Output of a DFT surrogate for materials that may not exist (not calculations)

1. hydrogen in aluminum at 500 K: ML-r²SCAN ΔG_seg at grain boundaries -0.20 eV
2. NbPtAuZn (space group P4mm): ML-r²SCAN ħω_p 5.72 eV